Compound, Method, Remark, DC dielectric constant
melt-quenched amorphous zirconium bismuth barium oxide (Zr0.53Bi0.43Ba0.04O1.745), ML-r²SCAN, a learned potential made the glass, 24.4
melt-quenched amorphous tellurium zinc silicon oxide (Te0.7Zn0.21Si0.09O1.79), ML-r²SCAN, a learned potential made the glass, 17.3
amorphous Cu50Si28Ta22 oxide, ML-r²SCAN, a learned potential made the glass, 10.5
"melt-quenched amorphous HfTiON (30.7 at.% Hf, 6.3 at.% Ti, 40.9 at.% O and 22 at.% N)", ML-r²SCAN, a learned potential made the glass, 25.0
melt-quenched amorphous tin zinc gallium oxide (Sn0.66Zn0.25Ga0.09O1.705), ML-r²SCAN, a learned potential made the glass, 14.4
amorphous Sc54P46 oxynitride with 42% N, ML-r²SCAN, a learned potential made the glass, 14.1
"melt-quenched amorphous Te-Co-As (19 at.% Co and 17 at.% As, balance Te)", ML-r²SCAN, a learned potential made the glass, 25.9
amorphous Si58B20La17Sr5 oxide, ML-r²SCAN, a learned potential made the glass, 7.28
"melt-quenched amorphous Ge-Lu-S (32 at.% Lu and 23 at.% S, balance Ge)", ML-r²SCAN, a learned potential made the glass, 19.4
melt-quenched amorphous indium tin silicon germanium oxide (In0.41Sn0.39Si0.16Ge0.04O1.795), ML-r²SCAN, a learned potential made the glass, 13.2
"melt-quenched amorphous Se-Ge-Ga-As (30 at.% Ge, 15 at.% Ga and 9 at.% As, balance Se)", ML-r²SCAN, a learned potential made the glass, 17.3
"melt-quenched amorphous SiMgON (33.2 at.% Si, 7.3 at.% Mg, 30.9 at.% O and 28.5 at.% N)", ML-r²SCAN, a learned potential made the glass, 7.38
amorphous Hf76Si12Al12 oxynitride with 15% N, ML-r²SCAN, a learned potential made the glass, 17.2
amorphous In59Si41 oxide, ML-r²SCAN, a learned potential made the glass, 10.5
"melt-quenched amorphous SiGeON (25.3 at.% Si, 9.8 at.% Ge, 53.8 at.% O and 11 at.% N)", ML-r²SCAN, a learned potential made the glass, 5.12
"melt-quenched amorphous HfAlON (31.3 at.% Hf, 8.3 at.% Al, 30.8 at.% O and 29.6 at.% N)", ML-r²SCAN, a learned potential made the glass, 21.9